Learned estimates of DFT results for materials that may not exist (not calculations)

compound & space group & functional & elastic stiffness C66 [GPa] \\
\hline
Lu6InSe3S2 & Pmmm, no. 47 & ML-r2SCAN & 46.3 \\
La2Ga4Ni & I4/mmm, no. 139 & ML-r2SCAN & 54.6 \\
K3VO2Te2 & P21/c, no. 14 & ML-r2SCAN & 8.7 \\
La2RuIrGe4 & Amm2 & ML-r2SCAN & 42.0 \\
MnZnCu3O8 & Pmm2, no. 25 & ML-r2SCAN+U & 51.4 \\
Ca2Pt2Ga & Immm, no. 71 & ML-r2SCAN & 54.1 \\
ZnTeSe2 & Pmn21, no. 31 & ML-r2SCAN+rVV10 & 13.3 \\
In4YN4 & I4/m & ML-r2SCAN & 63.3 \\
Th9O17 & P-1, no. 2 & ML-r2SCAN+U & 76.3 \\
Th4Pd3P8 & P212121, no. 19 & ML-r2SCAN & 56.8 \\
Cu2MgSiO2Se2 & I4/m, no. 87 & ML-r2SCAN & 29.1 \\
Li2Ca4Ge4O13 & P-1, no. 2 & ML-r2SCAN & 37.1 \\
SrCa3Ga4 & Pmm2 & ML-r2SCAN & 35.1 \\
Hf3TiTeP7 & Imma, no. 74 & ML-r2SCAN & 77.1 \\
Sc5In2 & Cmce, no. 64 & ML-r2SCAN & 43.1 \\
MnNiPt2O6 & Cmmm, no. 65 & ML-r2SCAN & 100.3 \\